Machine-learning estimates for possibly hypothetical materials (not simulated directly)

We ran ML-r²SCAN on CuPtTi₂ (space group C2/m) and found that its mean interband ε2 from 800 to 2500 nm is 43.